# Learned estimates of DFT results (not first-principles results)

Within ML-r2SCAN+rVV10, melt-quenched amorphous tantalum aluminum zirconium barium oxide (Ta₀.₄₈Al₀.₂₅Zr₀.₂₁Ba₀.₀₆O₂.₀₅₅) (remark: a learned potential made the glass) is found to have an average cation coordination number of 5.8.
Within ML-r2SCAN+rVV10, melt-quenched amorphous ZrSiBaON (16.2 at.% Zr, 14.6 at.% Si, 8.7 at.% Ba, 40.5 at.% O and 19.9 at.% N) (remark: a learned potential made the glass) is found to have an average cation coordination number of 5.6.
Within ML-r2SCAN+rVV10, melt-quenched amorphous IGZO (Ga:In:Zn = 74:15:11) (remark: a learned potential made the glass) is found to have an average cation coordination number of 4.7.
Within ML-r2SCAN+rVV10, melt-quenched amorphous TaAlON (24.7 at.% Ta, 11.1 at.% Al, 36 at.% O and 28.3 at.% N) (remark: a learned potential made the glass) is found to have an average cation coordination number of 5.0.
Within ML-r2SCAN+rVV10, melt-quenched amorphous B-Y-O (cation ratio B:Y = 73:27) (remark: a learned potential made the glass) is found to have an average cation coordination number of 4.3.
Within ML-r2SCAN+rVV10, amorphous Ba36Si34Al30 oxide (remark: a learned potential made the glass) is found to have an average cation coordination number of 5.2.
Within ML-r2SCAN+rVV10, melt-quenched amorphous zinc tantalum zirconium oxide (Zn₀.₈₂Ta₀.₁₃Zr₀.₀₅O₁.₂₄₅) (remark: a learned potential made the glass) is found to have an average cation coordination number of 4.5.
melt-quenched amorphous aluminum tantalum hafnium oxide (Al₀.₉₁Ta₀.₀₅Hf₀.₀₄O₁.₅₇) was studied in ML-r2SCAN+rVV10 (remark: a learned potential made the glass), where its average cation coordination number equals 4.8.
melt-quenched amorphous titanium strontium silicon lead oxide (Ti₀.₅₃Sr₀.₂₄Si₀.₁₆Pb₀.₀₇O₁.₆₉) was studied in ML-r2SCAN+rVV10 (remark: a learned potential made the glass), where its average cation coordination number equals 5.7.
Within ML-r2SCAN+rVV10, amorphous Hf52Si33Y15 oxide (remark: a learned potential made the glass) is found to have an average cation coordination number of 5.6.
Within ML-r2SCAN+rVV10, amorphous Si42Al38Y11B9 oxynitride with 30% N (remark: a learned potential made the glass) is found to have an average cation coordination number of 4.3.
melt-quenched amorphous silicon lanthanum zirconium oxide (Si₀.₇₁La₀.₂₁Zr₀.₀₈O₁.₈₉₅) was studied in ML-r2SCAN+rVV10 (remark: a learned potential made the glass), where its average cation coordination number equals 4.7.
melt-quenched amorphous Zr-Ge-O (cation ratio Zr:Ge = 60:40) was studied in ML-r2SCAN+rVV10 (remark: a learned potential made the glass), where its average cation coordination number equals 5.6.
Within ML-r2SCAN+rVV10, amorphous S94Y6 oxynitride with 19% N (remark: a learned potential made the glass) is found to have an average cation coordination number of 4.2.
melt-quenched amorphous bismuth barium oxide (Bi₀.₆₆Ba₀.₃₄O₁.₃₃) was studied in ML-r2SCAN+rVV10 (remark: a learned potential made the glass), where its average cation coordination number equals 5.0.
Within ML-r2SCAN+rVV10, melt-quenched amorphous silicon yttrium magnesium oxide (Si₀.₄₉Y₀.₃₉Mg₀.₁₂O₁.₆₈₅) (remark: a learned potential made the glass) is found to have an average cation coordination number of 5.1.
melt-quenched amorphous silicon hafnium niobium gallium oxide (Si₀.₆₃Hf₀.₂₄Nb₀.₀₇Ga₀.₀₆O₂.₀₀₅) was studied in ML-r2SCAN+rVV10 (remark: a learned potential made the glass), where its average cation coordination number equals 4.5.
amorphous Si38Ti32Ge30 oxide was studied in ML-r2SCAN+rVV10 (remark: a learned potential made the glass), where its average cation coordination number equals 4.2.
Within ML-r2SCAN+rVV10, amorphous B66Al27Zn7 oxide (remark: a learned potential made the glass) is found to have an average cation coordination number of 3.5.
melt-quenched amorphous LaBSiON (21.5 at.% La, 19.3 at.% B, 2.1 at.% Si, 39.9 at.% O and 17.1 at.% N) was studied in ML-r2SCAN+rVV10 (remark: a learned potential made the glass), where its average cation coordination number equals 5.2.
amorphous Zn47In28Ga25 oxide was studied in ML-r2SCAN+rVV10 (remark: a learned potential made the glass), where its average cation coordination number equals 4.6.
Within ML-r2SCAN+rVV10, melt-quenched amorphous silicon strontium boron oxide (Si₀.₇₄Sr₀.₁₇B₀.₀₉O₁.₇₈₅) (remark: a learned potential made the glass) is found to have an average cation coordination number of 4.3.
melt-quenched amorphous titanium gallium tantalum oxide (Ti₀.₇₈Ga₀.₁₂Ta₀.₁O₁.₉₉) was studied in ML-r2SCAN+rVV10 (remark: a learned potential made the glass), where its average cation coordination number equals 5.5.
Within ML-r2SCAN+rVV10, amorphous Nb73La27 oxide (remark: a learned potential made the glass) is found to have an average cation coordination number of 6.2.
melt-quenched amorphous SiAlBaON (19.9 at.% Si, 13 at.% Al, 10.4 at.% Ba, 30.6 at.% O and 26.1 at.% N) was studied in ML-r2SCAN+rVV10 (remark: a learned potential made the glass), where its average cation coordination number equals 4.9.
Within ML-r2SCAN+rVV10, melt-quenched amorphous tellurium bismuth aluminum oxide (Te₀.₆₆Bi₀.₂₁Al₀.₁₃O₁.₈₃) (remark: a learned potential made the glass) is found to have an average cation coordination number of 4.4.
Within ML-r2SCAN+rVV10, melt-quenched amorphous silicon hafnium titanium tantalum oxide (Si₀.₃₆Hf₀.₂₉Ti₀.₁₈Ta₀.₁₇O₂.₀₈₅) (remark: a learned potential made the glass) is found to have an average cation coordination number of 5.0.
melt-quenched amorphous TaLaAlON (19.7 at.% Ta, 14.9 at.% La, 4.7 at.% Al, 24.9 at.% O and 35.8 at.% N) was studied in ML-r2SCAN+rVV10 (remark: a learned potential made the glass), where its average cation coordination number equals 5.6.
Within ML-r2SCAN+rVV10, amorphous Zr79Cr14Ti7 oxide (remark: a learned potential made the glass) is found to have an average cation coordination number of 6.3.
Within ML-r2SCAN+rVV10, melt-quenched amorphous boron magnesium oxide (B₀.₅₂Mg₀.₄₈O₁.₂₆) (remark: a learned potential made the glass) is found to have an average cation coordination number of 4.1.
Within ML-r2SCAN+rVV10, amorphous Y68C32 oxynitride with 60% N (remark: a learned potential made the glass) is found to have an average cation coordination number of 5.2.
Within ML-r2SCAN+rVV10, amorphous Hf48Nb32Zr20 oxide (remark: a learned potential made the glass) is found to have an average cation coordination number of 6.3.